Predictions of a model fitted to DFT for real and hypothetical materials:

formula  space group  case  functional  result
Ni4Pt2P  P4/mmm  -  ML-r2SCAN  predicted band gap 0.00 eV
Pt5W  R-3m, #166  diffusion of interstitial tungsten, path: the easiest  ML-r²SCAN on a learned potential's paths  migration barrier 1.33 eV
Ca5Ge3  P63/mcm, #193  diffusion of interstitial calcium, path: the easiest  ML-r²SCAN on a learned potential's paths  migration barrier 0.25 eV
CdZn7Te8  P4/mmm, #123  -  ML-r2SCAN  predicted band gap 1.36 eV